Surrogate-model predictions

Pb(111) on TaN-ended TaN(0001) (ε-TaN structure); ML-predicted r2SCAN+rVV10 (remark: this method has passed no lab check, and failed one on pairs that react); interfacial cleavage energy 1.1 J/m²
Pt (110) [Fm3̄m] on SrN₆ (011) [Fddd]; ML-predicted r2SCAN+rVV10 (remark: this method failed a lab check: work of separation); work of separation (WoS) 1 J/m²